Predictions of a model fitted to DFT for possibly hypothetical materials (not first-principles results).

We ran ML-r2SCAN on the (311) surface of Ga2UAuCl6 [Fm-3m] and found that its ionization energy is 5.3 eV.
We ran ML-r2SCAN on a dilute Sb impurity in Ta (elemental tantalum) [Im-3m] and found that its solution energy relative to the elemental solute is -0.5 eV.
When interstitial Zn in BN [F-43m] is calculated with ML-HSE06 (remark: further charges may be stable), the (+/0) CTL above the VBM is 4.3 eV.
We ran ML-r2SCAN on the (010) surface of Y2FeB10 [Pbam] and found that its electron work function is 4.3 eV.
We ran ML-r2SCAN+rVV10 on the ThTe(110) [Pm-3m]/RbH(100) [Fm-3m] interface (remark: this method failed a lab check) and found that its ideal work of separation is 0.6 J/m2.
When Nb2SiSe4 [P21/c] (temperature: 300) is calculated with ML-r2SCAN, the isotope-pure κ_ph at T = 300 K, averaged over directions (BTE, r2SCAN) is 16 W/(m K).
When a (0001) slab of Ga1 N26 Ni12 [R-3] is calculated with ML-r2SCAN, the electron work function is 5.2 eV.
We ran ML-r2SCAN, quasi-harmonic to first order on MnSi (manganese silicide) [P2_13] and found that its direction-averaged linear expansion coefficient α_L(300 K) computed with the r2SCAN functional is 10 ppm/K.
We ran ML-HSEsol on Cs2 Hg1 Sn1 [Cmcm] and found that its predicted electronic band gap is 0.6 eV.
When Ag2 Cd1 Cl6 Rb2 [C2/m] is calculated with ML-r2SCAN, the effective mass of holes is 2.7 m_0.
We ran ML-r2SCAN on a (001) slab of Cu1 Hf1 [P4/nmm] and found that its F adsorption energy (r2SCAN) is -1.5 eV.
When a (010) slab of In2S3 (diindium trisulfide) [Cc] is calculated with ML-r2SCAN, the ionization energy is 6.2 eV.
When LiReO2F4 [P-421m] is calculated with ML-r2SCAN+rVV10, the m_e* is 21 m_0.
We ran ML-HSEsol on Bi1 Ga4 In12 P15 [P-4m2] and found that its high-frequency dielectric constant is 10.
When Bi1 Cs2 Sb2 [Fmmm] is calculated with ML-r2SCAN+rVV10, the effective mass of holes is 0.5 m_0.
When a (100) slab of SrSe (strontium monoselenide) [Fm-3m] (from the bulk band edges) is calculated with ML-r2SCAN+rVV10, the ionization energy is 4.8 eV.
When a (10-10) slab of Rb3AuO (rubidium auride oxide) [P6_3/mmc] (from the bulk band edges) is calculated with ML-r2SCAN, the ionization energy is 2.8 eV.
We ran ML-HSE06 on F5 Ni1 Y1 [Imm2] and found that its high-frequency dielectric constant is 2.1.
When Ag1 Lu5 Te4 [C2/m] is calculated with ML-HSE06, the predicted electronic band gap is 0.0 eV.
When Ca6 H1 Mn1 O8 [I4mm] is calculated with ML-HSE06, the predicted electronic band gap is 3.1 eV.
We ran ML-r2SCAN on a (11-20) slab of Nb3 O6 Y1 [P6_322] and found that its surface formation energy is 1.9 J/m2.
We ran ML-r2SCAN+U on a (010) slab of Al2 As1 Nb1 O8 [Pnma] (from the bulk band edges) and found that its ionization energy is 8.2 eV.
When amorphous ZrO2 with a crystalline W3Ru overlayer is calculated with ML-r2SCAN (remark: a learned potential made the glass; this method failed a lab check), the gate electrode EWF is 4.1 eV.
We ran ML-r2SCAN+rVV10 with HSE06 band edges on the PrOI(001) [P4/nmm]/Sr3P4(100) [Fdd2] heterojunction (remark: 4f levels left out) and found that its ΔE_v (PrOI relative to Sr3P4) is -2.4 eV.